# Output of a DFT surrogate for known or invented materials

1. amorphous SnₓZr₁₋ₓO₂ (x = 0.9)/GaN stack: ML-r²SCAN with hybrid band edges (remark: a learned potential made the glass; this method failed a lab check) Ec(insulator) - Ec(semiconductor) -1.0 eV
2. amorphous Nd0.6Sc0.4O1.29N0.14 on 4H-SiC: ML-r²SCAN with hybrid band edges (remark: a learned potential made the glass; this method failed a lab check; 4f levels left out) Ec(insulator) - Ec(semiconductor) 0.1 eV
3. amorphous ErLaO₃/GaN stack: ML-r²SCAN with hybrid band edges (remark: a learned potential made the glass; this method failed a lab check; 4f levels left out) Ec(insulator) - Ec(semiconductor) 1.6 eV
4. amorphous Hf₀.₅Y₀.₅O₁.₀₇N₀.₄₆/4H-SiC stack: ML-r²SCAN with hybrid band edges (remark: a learned potential made the glass; this method failed a lab check) Ec(insulator) - Ec(semiconductor) 0.0 eV
5. amorphous Ga0.7Ca0.3Se1.35 on Ge: ML-r²SCAN with hybrid band edges (remark: a learned potential made the glass; this method failed a lab check) Ec(insulator) - Ec(semiconductor) 1.5 eV
6. amorphous Er₀.₅Si₀.₅O₁.₂₇N₀.₃₂/GaN stack: ML-r²SCAN with hybrid band edges (remark: a learned potential made the glass; this method failed a lab check; 4f levels left out) Ec(insulator) - Ec(semiconductor) 2.4 eV
7. amorphous Zr₀.₈Sc₀.₂O₁.₉/SiGe stack: ML-r²SCAN with hybrid band edges (remark: a learned potential made the glass; this method failed a lab check) Ec(insulator) - Ec(semiconductor) 1.6 eV
8. amorphous Ac₀.₆Ho₀.₄O₁.₅/GaN stack: ML-r²SCAN with hybrid band edges (remark: a learned potential made the glass; this method failed a lab check; 4f levels left out) Ec(insulator) - Ec(semiconductor) 1.3 eV
9. amorphous B₂O₃/3C-SiC stack: ML-r²SCAN with hybrid band edges (remark: a learned potential made the glass; this method failed a lab check) Ec(insulator) - Ec(semiconductor) 4.2 eV
10. amorphous Mg₀.₆Hf₀.₄O₁.₄/4H-SiC stack: ML-r²SCAN with hybrid band edges (remark: a learned potential made the glass; this method failed a lab check) Ec(insulator) - Ec(semiconductor) 0.5 eV
11. amorphous Sc₀.₆Sr₀.₄O₁.₃/Ge stack: ML-r²SCAN with hybrid band edges (remark: a learned potential made the glass; this method failed a lab check) Ec(insulator) - Ec(semiconductor) 2.6 eV
12. amorphous Ti₀.₆Sc₀.₄O₁.₈/GaN stack: ML-r²SCAN with hybrid band edges (remark: a learned potential made the glass; this method failed a lab check) Ec(insulator) - Ec(semiconductor) 0.9 eV
13. amorphous Dy₀.₈Zr₀.₂O₁.₆/4H-SiC stack: ML-r²SCAN with hybrid band edges (remark: a learned potential made the glass; this method failed a lab check; 4f levels left out) Ec(insulator) - Ec(semiconductor) 0.0 eV
14. amorphous B0.8Hf0.2O1.6 on GaN: ML-r²SCAN with hybrid band edges (remark: a learned potential made the glass; this method failed a lab check) Ec(insulator) - Ec(semiconductor) 3.8 eV
15. amorphous Hf₀.₇Sm₀.₃O₁.₈₅/InSb stack: ML-r²SCAN with hybrid band edges (remark: a learned potential made the glass; this method failed a lab check; 4f levels left out) Ec(insulator) - Ec(semiconductor) 3.2 eV
16. amorphous Hf₀.₇Ta₀.₃O₁.₅₆N₀.₃₉/GaN stack: ML-r²SCAN with hybrid band edges (remark: a learned potential made the glass; this method failed a lab check) Ec(insulator) - Ec(semiconductor) 1.1 eV
17. amorphous Ga₀.₆Nb₀.₄O₁.₉/InGaAs₂ stack: ML-r²SCAN with hybrid band edges (remark: a learned potential made the glass; this method failed a lab check) Ec(insulator) - Ec(semiconductor) 1.8 eV
18. amorphous Mg₀.₈Al₀.₂O₁.₁/GaSb stack: ML-r²SCAN with hybrid band edges (remark: a learned potential made the glass; this method failed a lab check) Ec(insulator) - Ec(semiconductor) 2.0 eV
19. amorphous Mg0.6Hf0.4O1.4 on Ga2AsSb: ML-r²SCAN with hybrid band edges (remark: a learned potential made the glass; this method failed a lab check) Ec(insulator) - Ec(semiconductor) 2.5 eV
20. amorphous Ga0.7Ta0.3O1.54N0.17 on GaN: ML-r²SCAN with hybrid band edges (remark: a learned potential made the glass; this method failed a lab check) Ec(insulator) - Ec(semiconductor) 1.2 eV
21. amorphous SiₓHf₁₋ₓO₂ (x = 0.6)/ML WS₂ stack: ML-r²SCAN with hybrid band edges (remark: a learned potential made the glass; this method failed a lab check) Ec(insulator) - Ec(semiconductor) 2.2 eV
22. amorphous PrBO₃/GaN stack: ML-r²SCAN with hybrid band edges (remark: a learned potential made the glass; this method failed a lab check; 4f levels left out) Ec(insulator) - Ec(semiconductor) 2.5 eV
23. amorphous Si₀.₇Sr₀.₃O₁.₇₁Ho₀.₁₉/InGaP₂ stack: ML-r²SCAN with hybrid band edges (remark: a learned potential made the glass; this method failed a lab check; 4f levels left out) Ec(insulator) - Ec(semiconductor) 2.7 eV
24. amorphous TiZrO4 on InGaAs2: ML-r²SCAN with hybrid band edges (remark: a learned potential made the glass; this method failed a lab check) Ec(insulator) - Ec(semiconductor) 1.7 eV